Machine-learning estimates, not calculations

Task: estimate the ML-estimated r²SCAN+rVV10 result for I4/mmm In(101) on P6/mmm SrPd5(11-21).
Answer: W$_{sep}$ 2.72 J m-2

Task: estimate the ML-estimated r²SCAN+rVV10 result for Pm-3m TiIr3(110) on Fm-3m CdF2(110) (remark: this method failed a lab check: work of separation).
Answer: W$_{sep}$ 1.98 J m-2

Q: What does ML-estimated r²SCAN+rVV10 give for orthorhombic CaCl$_{2}$(010) deposited on cubic CaSe(100)?
A: The W$_{sep}$ is 0.58 J m-2.

Q: What does ML-estimated r²SCAN+rVV10 give for Fd-3m NdPt2(110) on Pm-3m LaAlO3(110) (remark: this method failed a lab check: work of separation)?
A: The W$_{sep}$ is 1.74 J m-2.

Q: What does ML-estimated r²SCAN+rVV10 give for tetragonal Ti$_{2}$N(210) deposited on CsCl-type NdHg(111)?
A: The W$_{sep}$ is 2.54 J m-2.

Q: What does ML-estimated r²SCAN+rVV10 give for tetragonal ZrSiSe(001) deposited on cubic SrTe(100) (remark: this method failed a lab check: work of separation)?
A: The W$_{sep}$ is 0.33 J m-2.

Task: estimate the ML-estimated r²SCAN+rVV10 result for fcc Pt(100) deposited on tetragonal Ba$_{2}$CaWO$_{6}$(001) (remark: this method failed a lab check: work of separation).
Answer: W$_{sep}$ 1.59 J m-2

Q: What does ML-estimated r²SCAN+rVV10 give for rhombohedral B$_{6}$As(01-12) deposited on orthorhombic AlGaN$_{2}$(010) [wurtzite (10-10)]?
A: The W$_{sep}$ is 2.99 J m-2.

Task: estimate the ML-estimated r²SCAN+rVV10 result for monoclinic SrBi$_{2}$O$_{4}$(100) deposited on cubic NaBr(110).
Answer: W$_{sep}$ 0.34 J m-2

Task: estimate the ML-estimated r²SCAN+rVV10 result for TaN(11-20) [P-6m2] deposited on rhombohedral MgCN$_{2}$(01-12) (remark: this method failed a lab check: work of separation).
Answer: W$_{sep}$ 1.53 J m-2

Task: estimate the ML-estimated r²SCAN+rVV10 result for a film of Pd(001) on Sr-terminated orthorhombic perovskite-structured SrZrO$_{3}$(010) (remark: this method failed a lab check: a work of adhesion's change between two substrates).
Answer: W$_{sep}$ 1.3 J m-2

Task: estimate the ML-estimated r²SCAN+rVV10 result for Cmcm CsCuO(110) on Fm-3m Tl2PtCl6(111).
Answer: W$_{sep}$ 0.46 J m-2

Q: What does ML-estimated r²SCAN+rVV10 give for cubic AgBr(110) deposited on rhombohedral Al$_{2}$O$_{3}$(0001)?
A: The W$_{sep}$ is 0.94 J m-2.

Q: What does ML-estimated r²SCAN+rVV10 give for cubic Li$_{3}$Sb(100) deposited on orthorhombic CaSO$_{4}$(010)?
A: The W$_{sep}$ is 0.61 J m-2.

Task: estimate the ML-estimated r²SCAN+rVV10 result for CrB-type NiB(010) deposited on hexagonal ZrB$_{2}$(10-11).
Answer: W$_{sep}$ 3.27 J m-2

Q: What does ML-estimated r²SCAN+rVV10 give for hexagonal VP(10-10) deposited on cubic SrTl(100)?
A: The W$_{sep}$ is 1.68 J m-2.

Task: estimate the ML-estimated r²SCAN+rVV10 result for a film of Ag(001) on ζ-Fe2N-structured Mo$_{2}$C(101) (remark: this method has passed no lab check, and failed one on pairs that react).
Answer: W$_{sep}$ 2.53 J m-2

Task: estimate the ML-estimated r²SCAN+rVV10 result for a film of Ni(111) on CuAl2-structured Ni$_{2}$B(112) (remark: this method has passed no lab check, and failed one on pairs that react).
Answer: W$_{sep}$ 4.22 J m-2

Task: estimate the ML-estimated r²SCAN+rVV10 result for cubic Pd$_{3}$Sn(100) deposited on cubic TaC(100).
Answer: W$_{sep}$ 2.91 J m-2

Task: estimate the ML-estimated r²SCAN+rVV10 result for bcc Ta(111) deposited on rhombohedral Bi$_{2}$Se$_{3}$(0001) (remark: this method failed a lab check: work of separation).
Answer: W$_{sep}$ 2.93 J m-2

Task: estimate the ML-estimated r²SCAN+rVV10 result for hexagonal Dy(0001) deposited on monoclinic CoGe(100).
Answer: W$_{sep}$ 3.47 J m-2

Task: estimate the ML-estimated r²SCAN+rVV10 result for fcc Ac(111) deposited on trigonal ZrS$_{2}$(0001) (remark: this method failed a lab check: work of separation).
Answer: W$_{sep}$ 1.78 J m-2

Q: What does ML-estimated r²SCAN+rVV10 give for trigonal Cs$_{2}$PtC$_{2}$(10-10) deposited on orthorhombic CaNb$_{2}$O$_{4}$(010)?
A: The W$_{sep}$ is 1.53 J m-2.

Task: estimate the ML-estimated r²SCAN+rVV10 result for a film of Ir(001) on rock salt-structured KCl(110) (remark: this method failed a lab check: a work of adhesion's change between two substrates).
Answer: W$_{sep}$ 0.65 J m-2